Compound  Method  Remark  Young's modulus E [GPa]
Fe56Co24Hf13Al7 glass  ML-r2SCAN  a learned potential made the glass; the modulus is about 15% above a fully relaxed glass's  139
In9Se60W31 glass  ML-r2SCAN+rVV10  a learned potential made the glass  42
Ga14Hf5S81 glass  ML-r2SCAN+rVV10  a learned potential made the glass  18
Fe60B15P18Cr7 glass  ML-r2SCAN  a learned potential made the glass; the modulus is about 15% above a fully relaxed glass's  162
Ni85Co9Si6 glass (mass density 2.710 g cm⁻³)  ML-r2SCAN+rVV10  a learned potential made the glass  195
Nb0.66Si0.34O2.16N0.114 glass  ML-r2SCAN+rVV10  a learned potential made the glass  66
amorphous Ge31La9S44Te16  ML-r2SCAN+rVV10  a learned potential made the glass  26
amorphous Si9As6Te63S22  ML-r2SCAN+rVV10  a learned potential made the glass  18